Approximate values from a learned model

| formula | symmetry | method | speed of sound (transverse waves) [km/s] |
|---|---|---|---|
| Zn2Rh4CoHf | P4/mmm | ML-r2SCAN | 2.7 |
| Mo5Nb5Zr3Hf3 | Im-3m | ML-r2SCAN | 1.9 |
| Sr2Zn4In5Ga6Au | P-1 | ML-r2SCAN | 1.6 |
| AlLa5Se4 | I4/m | ML-r2SCAN+rVV10 | 2.5 |